Estimated by a model fitted to DFT

crystal  space group  case  functional  Eb (K_Hf′′′ + N_i′′′ -> (K_Hf–N_i)′′′′′′, positive = bound) [eV]
monoclinic hafnium dioxide  P21/c  potassium–nitrogen defect pair (K_Hf–N_i)  surrogate HSE06  -1.07